Machine-learning estimates for possibly hypothetical materials (not first-principles results).

compound, space group, functional, shear modulus of elasticity [GPa]
Ti6Zn5ReSi6Ru2, Cmmm, ML-DFT-PBEsol, 86